Estimates, from a fitted model

# ML-estimated in-plane lattice constant [nm]; ML-estimated Debye temperature θ_D [K]
Fd-3m CuCr1.31Sn0.69S4: 1.02, 312
I4/mcm ErTi5Tl3: 0.82, 264
Fm-3m InNbNiPd: 0.63, 204
P4/mmm Sr0.04Ba0.96LaFeCuO5.49: 0.394, 403
R-3 SrTiF6: 0.71, 335
Pm-3m Ge3Y: 0.442, 303
I-42d Nb2RuPtSi2: 0.73, 385
R-3m Li0.7Na0.3Ni0.2Al0.3Co0.5O2: 0.326, 619
R-3m KS3Sn2: 0.540, 205
P63/mcm B4.85Ag0.15Si3: 0.73, 871
R-3 CoF6Mn: 0.498, 383
R-3m CsPrSe2: 0.440, 196
I4/mmm B2SiW2Y: 0.549, 475
I-42d Li0.77Ag0.23GaSe2: 0.588, 241
P63 As2MnO9: 0.77, 300
Fd-3m CuCr1.6Sn0.4S4: 1.01, 323
I4/mmm H0.05Cs0.95O2: 0.478, 140
P63/mmc Pd0.99Te0.38S0.02Bi0.61: 0.532, 159
P4/mmm Ba2KNb3O10: 0.400, 403
I4/mmm YbRh1.78Ni0.22Si2: 0.419, 334
P-6m2 LiIr0.9Pt0.1: 0.360, 314
P4/mbm As2B2Ir5Ti: 0.81, 276
Fm-3m LiPdSn2: 0.68, 226
P4/nmm BaCo0.3Ni0.7S2: 0.604, 268